Estimated by a model fitted to DFT

ML-estimated HSE06 gives a complex of the Mg_Hf substitutional defect and Be occupying one Hf site at nearest-neighbour separation in monoclinic HfO2 (remark: shallow levels aren't counted) a transition level above valence band (0/-1) of 1.44 eV. ML-HSE06 predicts that the +2 state of Mg(i) in SiC (3C) has a migration barrier of 2.44 eV.